Estimated by a model fitted to DFT

ML-estimated r²SCAN+rVV10 run on rhombohedral MoS2(0001) grown on cubic InP(110) finished: W_sep = 0.3 J m⁻²
ML-estimated r²SCAN+rVV10 run on hexagonal TaB2(10-11) grown on orthorhombic Te2SO7(110) (remark: this method failed a lab check: work of separation) finished: W_sep = 1.3 J m⁻²
ML-estimated r²SCAN+rVV10 run on cubic PdCu3(110) grown on L21 Co2FeAl(100) finished: W_sep = 3.3 J m⁻²
ML-estimated r²SCAN+rVV10 run on P-6m2 MoP(0001) on I4/mmm Bi2O2Se(101) (remark: this method failed a lab check: work of separation) finished: W_sep = 3.2 J m⁻²
ML-estimated r²SCAN+rVV10 run on Cc Cu2SnS3(010) on F-43m CuBr(110) finished: W_sep = 0.8 J m⁻²
ML-estimated r²SCAN+rVV10 run on Fm-3m Ag(111) on P-3m1 SrZn2As2(10-11) (remark: this method failed a lab check: work of separation) finished: W_sep = 1 J m⁻²
ML-estimated r²SCAN+rVV10 run on Pbcn V2C(111) on P6/mmm CoSn(10-10) finished: W_sep = 3.7 J m⁻²
ML-estimated r²SCAN+rVV10 run on F-43m InP(110) on R-3m Ge4As2Te7(0001) finished: W_sep = 0.3 J m⁻²
ML-estimated r²SCAN+rVV10 run on hexagonal Re(10-11) grown on cubic RbF(100) (remark: this method failed a lab check: work of separation) finished: W_sep = 0.5 J m⁻²
ML-estimated r²SCAN+rVV10 run on tetragonal FePt(101) grown on NaCl-type ErAs(100) finished: W_sep = 2.2 J m⁻²
ML-estimated r²SCAN+rVV10 run on fcc Pd(111) grown on α-B6O(0001) (remark: this method failed a lab check: work of separation) finished: W_sep = 4.3 J m⁻²
ML-estimated r²SCAN+rVV10 run on P4/mbm Nb3B2(100) on P63/mmc Zr(0001) finished: W_sep = 4.1 J m⁻²
ML-estimated r²SCAN+rVV10 run on hexagonal Pr(0001) grown on bcc Mo(110) finished: W_sep = 3.1 J m⁻²
ML-estimated r²SCAN+rVV10 run on cubic TiW(100) [bcc (100)] grown on orthorhombic Nb2B3(010) finished: W_sep = 6.3 J m⁻²
ML-estimated r²SCAN+rVV10 run on I41/amd WB(001) on Im-3m V(111) finished: W_sep = 4.9 J m⁻²
ML-estimated r²SCAN+rVV10 run on cubic BaMoO3(111) grown on hexagonal Pd2Si(11-21) finished: W_sep = 3 J m⁻²
ML-estimated r²SCAN+rVV10 run on tetragonal Ta2Ni(101) grown on hexagonal VB2(10-11) finished: W_sep = 4.8 J m⁻²
ML-estimated r²SCAN+rVV10 run on Li(110) on HfO2(111) (baddeleyite structure) (remark: this method failed a lab check: a work of adhesion's change between two substrates) finished: W_sep = 1.2 J m⁻²
ML-estimated r²SCAN+rVV10 run on stannite Cu2CdSnTe4(001) grown on tetragonal HgCdTe2(001) [zincblende (100)] finished: W_sep = 0.4 J m⁻²
ML-estimated r²SCAN+rVV10 run on Ta(110) on Sb2O3(100) (valentinite type) (remark: this method failed a lab check: a work of adhesion's change between two substrates) finished: W_sep = 0.8 J m⁻²
ML-estimated r²SCAN+rVV10 run on Fm-3m ScS(100) on P42/mnm IrO2(110) finished: W_sep = 3.8 J m⁻²
ML-estimated r²SCAN+rVV10 run on perovskite GdGaO3(110) grown on paraelectric BaAl2O4(0001) finished: W_sep = 2.5 J m⁻²
ML-estimated r²SCAN+rVV10 run on C2/m Nb2Se(001) on P3121 BeF2(10-11) (remark: this method failed a lab check: work of separation) finished: W_sep = 0.6 J m⁻²
ML-estimated r²SCAN+rVV10 run on I41md NbAs(001) on P4/nmm TaMoN(001) finished: W_sep = 3 J m⁻²